# Predictions of a model fitted to DFT (not calculations)

ML-r2SCAN+rVV10 with HSE06 band edges run on Ni(001) on WO3(001) (monoclinic tungsten trioxide structure) finished: electron barrier = 0.21 eV
ML-r2SCAN+rVV10 with HSE06 band edges run on Mg₂SiO₄(100)/Pd(111) interface finished: electron barrier = 4.12 eV
ML-r2SCAN+rVV10 with HSE06 band edges run on Cu(001) on LiF(110) (rock salt structure) finished: electron barrier = 5.94 eV
ML-r2SCAN+rVV10 with HSE06 band edges run on YF₃(001)/Cu(001) interface finished: electron barrier = 4.21 eV
ML-r2SCAN+rVV10 with HSE06 band edges run on Pt(111) on C(001) (diamond structure) finished: electron barrier = 4.47 eV
ML-r2SCAN+rVV10 with HSE06 band edges run on KBr(110)/Cu(111) interface finished: electron barrier = 2.30 eV
ML-r2SCAN+rVV10 with HSE06 band edges run on Li₂SiO₃(100)/NiAl(110) interface finished: electron barrier = 3.24 eV
ML-r2SCAN+rVV10 with HSE06 band edges run on Sc₂O₃(110)/Hf(0001) interface finished: electron barrier = 1.19 eV
ML-r2SCAN+rVV10 with HSE06 band edges run on KMgF₃(110)/Pd(001) interface finished: electron barrier = 4.01 eV
ML-r2SCAN+rVV10 with HSE06 band edges run on Y₂O₃(110)/Ru(0001) interface finished: electron barrier = 2.41 eV
ML-r2SCAN+rVV10 with HSE06 band edges run on Co(0001) on SiC(11−20) (4H structure) finished: electron barrier = 1.49 eV
ML-r2SCAN+rVV10 with HSE06 band edges run on LaInO₃(010)/Sr(111) interface finished: electron barrier = 1.03 eV